# ML estimates

At the ML-r2SCAN+rVV10 level, ScSnOF5 (Imma) shows a formation energy per atom of -3.30 eV per atom.

According to ML-r2SCAN+rVV10, La6Zn4Sb4Te7 (I4/mmm) has a formation energy per atom of -1.28 eV per atom.